- SnCa3O6 (R-3): ML-DFT-r2SCAN G 40.5 GPa